ML-r2SCAN+U+rVV10 predicts that Ti$_{7}$Cl$_{16}$ [No. 14] has a B/G of 1.60. ML-r2SCAN+rVV10 gives NaCl-type neptunium monosulfide a R at λ = 650 nm of 56.1 %. ML-r²SCAN gives AcGe3 [P-3m1] an imaginary part of the interband dielectric function at 3 eV of 18.2. ML-r²SCAN gives S5AgSb3 [P63/mcm] a mean vibrational frequency of 153 cm⁻¹. ML-r²SCAN gives In2GeF6 [Fm-3m] a refractive index of 1.71. ML-r²SCAN gives Tl$_{2}$Ag$_{3}$Hg$_{2}$P$_{3}$Pd$_{12}$ [No. 166] a R at λ = 633 nm of 57.6 %. ML-HSE predicts that Zr$_{2}$TeO$_{4}$(PO$_{4}$)$_{2}$ [No. 60] has a ρ$_{calc}$ of 3.39 g/cm³. ML-r2SCAN+rVV10 predicts that hexagonal silicon nitride (11-20) covered by gallium phosphide (110) has a potential step due to the interface dipole of -1.00 eV.